Estimated by a model fitted to DFT

formula	functional	work of separation [J/m²]
I41/amd Sn(110) on P6222 TaGe2(10-11)	ML-estimated r2SCAN+rVV10	1.8